Neural-network predictions for possibly hypothetical materials (not calculations).

With ML-r²SCAN with HSE06 band edges, we obtain for a vanadium substitutional on Cu in Cu10Sb4S13 in Cm (remark: further charges may be stable) a transition level above valence band (0/-1) of 0.94 eV.
With ML-r²SCAN+rVV10 with HSE06 band edges, we obtain for P_{i} in ordered GaP0.25As0.75 in P-43m (remark: further charges may be stable) a transition level above valence band (0/-1) of 0.89 eV.